BiTe3Y (P2_1/m, no. 11), antisite Bi on the Te sublattice (Bi_Te); ML-DD-RSH-CAM (remark: further charges may be stable); acceptor level (0/1-) above Ev: 0.28 eV